Machine-learning estimates, not calculations

Formula; System; Method; Remark; +1/0 charge-state transition energy above the VBM [eV]
silicon; nearest-neighbor pair of palladium substituting for silicon and boron in place of one silicon atom; surrogate HSE06; shallow levels aren't counted; 0.31